Estimated by a model fitted to DFT

{"formula": "R-3m KNdS2(0001) on R-3m Sr2NI(0001)", "xc": "ML-predicted r2SCAN+rVV10", "work per unit area to separate the interface into two free surfaces [J m⁻²]": 0.3}
{"formula": "Pmmn CuTe(001) on Fm-3m LaSe(100)", "xc": "ML-predicted r2SCAN+rVV10", "work per unit area to separate the interface into two free surfaces [J m⁻²]": 1.2}
{"formula": "RbDyS2(11-20) (R-3m) covered by beryllium(0001) (P63/mmc)", "xc": "ML-predicted r2SCAN+rVV10", "remark": "this method failed a lab check: work of separation", "work per unit area to separate the interface into two free surfaces [J m⁻²]": 1.1}
{"formula": "diplatinum silicide (112) (I4/mmm) covered by dizirconium silicide (101) (I4/mcm)", "xc": "ML-predicted r2SCAN+rVV10", "work per unit area to separate the interface into two free surfaces [J m⁻²]": 3.7}
{"formula": "Bi2TeO6(010) (Cmce) covered by diplatinum silicide (100) (I4/mmm)", "xc": "ML-predicted r2SCAN+rVV10", "remark": "this method failed a lab check: work of separation", "work per unit area to separate the interface into two free surfaces [J m⁻²]": 1.6}
{"formula": "indium nitride (10-10) (P63mc) covered by platinum monogermanide (001) (Pnma)", "xc": "ML-predicted r2SCAN+rVV10", "remark": "this method failed a lab check: work of separation", "work per unit area to separate the interface into two free surfaces [J m⁻²]": 2.9}
{"formula": "SrSn2As2(0001) (R-3m) covered by nickel diantimonide (010) (Pnnm)", "xc": "ML-predicted r2SCAN+rVV10", "work per unit area to separate the interface into two free surfaces [J m⁻²]": 0.6}
{"formula": "chromium germanium telluride (0001) (R-3) covered by Nb3Se4(11-20) (P63/m)", "xc": "ML-predicted r2SCAN+rVV10", "remark": "this method failed a lab check: work of separation", "work per unit area to separate the interface into two free surfaces [J m⁻²]": 0.3}
{"formula": "R-3m Bi3Se4(0001) on R3m Sb2TeSe2(0001)", "xc": "ML-predicted r2SCAN+rVV10", "remark": "this method failed a lab check: work of separation", "work per unit area to separate the interface into two free surfaces [J m⁻²]": 0.3}
{"formula": "Ba(110) on CeO2(110) (fluorite structure)", "xc": "ML-predicted r2SCAN+rVV10", "remark": "this method failed a lab check: a work of adhesion's change between two substrates", "reversible work per unit area to separate the interface into two free surfaces [J m⁻²]": 1.9}
{"formula": "lead sulfide (110) (Fm-3m) covered by ThGe(100) (Fm-3m)", "xc": "ML-predicted r2SCAN+rVV10", "remark": "this method failed a lab check: work of separation", "work per unit area to separate the interface into two free surfaces [J m⁻²]": 1}
{"formula": "Pm-3m PrHg(100) on Cmce BaB2Se6(001)", "xc": "ML-predicted r2SCAN+rVV10", "remark": "this method failed a lab check: work of separation", "work per unit area to separate the interface into two free surfaces [J m⁻²]": 2.7}
{"formula": "boron nitride (110) (F-43m) covered by dihafnium silicide (101) (I4/mcm)", "xc": "ML-predicted r2SCAN+rVV10", "remark": "this method failed a lab check: work of separation", "work per unit area to separate the interface into two free surfaces [J m⁻²]": 1.9}
{"formula": "C2/c Pd5B2(100) on I4/mcm Nb5Ge3(101)", "xc": "ML-predicted r2SCAN+rVV10", "work per unit area to separate the interface into two free surfaces [J m⁻²]": 3.6}
{"formula": "Cmcm ScGe2(010) on I-42m Cu2CdSnS4(001)", "xc": "ML-predicted r2SCAN+rVV10", "remark": "this method failed a lab check: work of separation", "work per unit area to separate the interface into two free surfaces [J m⁻²]": 1.6}
{"formula": "bismuth indate (010) (Pna21) covered by SrBiO3(10-1) (P21/c)", "xc": "ML-predicted r2SCAN+rVV10", "work per unit area to separate the interface into two free surfaces [J m⁻²]": 1.9}